Estimates, from a fitted model

For each compound: ML-estimated high-frequency dielectric constant; ML-estimated melting point T_m [K]; ML-estimated volume per atom [Å³]
Dy3InS6: 6.7 1635 22.4
Ge₃Bi₄Te₂O₁₆: 4.75 1169 14.61
Ba₃BSb₃: 9.0 1282 36.8
Al₃SrF₁₁: 1.87 1103 12.19
TeCl2: 5.0 481 29.7
tellurium disulfide (TeS₂): 8.9 567 26.2
CrAlO₃: 4.25 2409 9.02
PbCuLa₂O₆: 6.3 1722 13.38
Pb₀.₉₂Mn₀.₀₈Se: 20.3 1252 28.2
FeDySe₃: 11.3 1398 21.7
Zn₆Al₂Si₉O₂₇: 2.56 1605 12.11
MnBi₀.₁Sb₁.₉Te₄: 30.2 886 30.4
RuS₁.₈₂₄Se₀.₀₉₆: 13.4 1820 14.86
MnBi0.35Sb1.65Te4: 29.7 897 30.4
Ge₅Se₁₀P₂: 8.7 789 26.2
Rb2CeAg3Se4: 5.8 1223 27.6
Mg₀.₈₅Ca₀.₁₅Ga₂O₄ (space group Imma): 3.38 1999 10.26
BeGeP₂: 9.3 1633 17.40
aluminium vanadate (AlVO₄): 3.77 1476 11.49
Gd0.1Te1.92Ru0.9: 18.4 1566 23.0
ScSO₄Cl: 2.86 1142 15.73